Machine-learning estimates, not calculations

1. Sb2Se3(100) with a NdOCl(001) overlayer: surrogate r2SCAN+rVV10 work of separation 0.26 J/m²
2. HfS2(0001) with a CrB(021) overlayer: surrogate r2SCAN+rVV10 (remark: this method failed a lab check: work of separation) work of separation 1.98 J/m²
3. Ti(10-11) with a TaP(101) overlayer: surrogate r2SCAN+rVV10 work of separation 4.87 J/m²
4. P63/mmc Mo2GaC(0001) on Fm-3m CoSi2(110): surrogate r2SCAN+rVV10 work of separation 4.87 J/m²